Estimates from a network trained on simulations for real and hypothetical materials (not first-principles results):

ML-r²SCAN run on Mg-In-Ga-Au compound Mg5In3Ga2Au10 (space group I4/mmm, tetragonal) finished: volume-normalised absorption cross-section of a small spherical particle in water over 700–1350 nm = 1.81 μm²/μm³
ML-r²SCAN run on Ta-Pt-Al compound TaPtAl (space group P63/mmc, hexagonal) finished: volume-normalised absorption cross-section of a small spherical particle in water over 700–1350 nm = 4.63 μm²/μm³
ML-r²SCAN run on gallium gold silicide (GaAu6Si) (space group R-3m, rhombohedral) finished: volume-normalised absorption cross-section of a small spherical particle in water over 700–1350 nm = 3.20 μm²/μm³
ML-r²SCAN run on thulium gallium silicide (TmGaSi) (space group I41md, tetragonal) finished: volume-normalised absorption cross-section of a small spherical particle in water over 700–1350 nm = 4.71 μm²/μm³
ML-r²SCAN run on Ba-Pd-Al compound Ba2PdAl3 (space group P63/mmc, hexagonal) finished: volume-normalised absorption cross-section of a small spherical particle in water over 700–1350 nm = 7.08 μm²/μm³
ML-r²SCAN run on Ti-Mo-Al compound Ti2MoAl (space group Fm-3m, cubic) finished: volume-normalised absorption cross-section of a small spherical particle in water over 700–1350 nm = 4.00 μm²/μm³
ML-r²SCAN run on W-Nb-Ir-Ru compound WNbIrRu (space group F-43m, cubic) finished: volume-normalised absorption cross-section of a small spherical particle in water over 700–1350 nm = 4.31 μm²/μm³
ML-r²SCAN run on NiPd3Sb8 (space group R-3) finished: volume-normalised absorption cross-section of a small spherical particle in water over 700–1350 nm = 2.87 μm²/μm³
ML-r²SCAN run on Ba-Hf-Ta-Al compound Ba2HfTaAl2 (space group Pm-3n, cubic) finished: volume-normalised absorption cross-section of a small spherical particle in water over 700–1350 nm = 6.04 μm²/μm³
ML-r²SCAN run on Sr-Cu-Ga compound SrCu5Ga7 (space group Imm2, orthorhombic) finished: volume-normalised absorption cross-section of a small spherical particle in water over 700–1350 nm = 3.04 μm²/μm³
ML-r²SCAN run on Gd2Ti5NbN4 (space group R3m) finished: volume-normalised absorption cross-section of a small spherical particle in water over 700–1350 nm = 5.57 μm²/μm³
ML-r²SCAN run on La2Mg2AlGa3As8 (space group R-3m) finished: volume-normalised absorption cross-section of a small spherical particle in water over 700–1350 nm = 2.98 μm²/μm³
ML-r²SCAN run on Y-Pd compound YPd11 (space group P6/mmm, hexagonal) finished: volume-normalised absorption cross-section of a small spherical particle in water over 700–1350 nm = 4.14 μm²/μm³
ML-r²SCAN run on Ti-Mo-Ni compound Ti2MoNi (space group Fm-3m, cubic) finished: volume-normalised absorption cross-section of a small spherical particle in water over 700–1350 nm = 3.30 μm²/μm³
ML-r²SCAN run on Ho3ErCo4Cu3Rh (space group C2) finished: volume-normalised absorption cross-section of a small spherical particle in water over 700–1350 nm = 4.46 μm²/μm³
ML-r²SCAN run on RuRh2IrGa4 (space group R-3m) finished: volume-normalised absorption cross-section of a small spherical particle in water over 700–1350 nm = 6.91 μm²/μm³
ML-r²SCAN run on La8Co2In (space group C2/m) finished: volume-normalised absorption cross-section of a small spherical particle in water over 700–1350 nm = 4.16 μm²/μm³
ML-r²SCAN run on ZrNbAl (space group Cmmm) finished: volume-normalised absorption cross-section of a small spherical particle in water over 700–1350 nm = 4.52 μm²/μm³
ML-r²SCAN run on Ta-Co-Au compound Ta5Co5Au4 (space group P-3, trigonal) finished: volume-normalised absorption cross-section of a small spherical particle in water over 700–1350 nm = 3.95 μm²/μm³
ML-r²SCAN run on calcium nickel aluminum antimonide (Ca2Ni3AlSb4) (space group P-4m2, tetragonal) finished: volume-normalised absorption cross-section of a small spherical particle in water over 700–1350 nm = 8.7 μm²/μm³
ML-r²SCAN run on La2Rh4Ge3P (space group P-4m2) finished: volume-normalised absorption cross-section of a small spherical particle in water over 700–1350 nm = 6.24 μm²/μm³
ML-r²SCAN run on Ca-Ag-Zn compound Ca2AgZn16 (space group R3m, rhombohedral) finished: volume-normalised absorption cross-section of a small spherical particle in water over 700–1350 nm = 3.46 μm²/μm³
ML-r²SCAN run on Y-Cu-In compound YCuIn (space group P-62m, hexagonal) finished: volume-normalised absorption cross-section of a small spherical particle in water over 700–1350 nm = 4.92 μm²/μm³
ML-r²SCAN run on Pt8PTe7 (space group P-421m, tetragonal) finished: volume-normalised absorption cross-section of a small spherical particle in water over 700–1350 nm = 4.20 μm²/μm³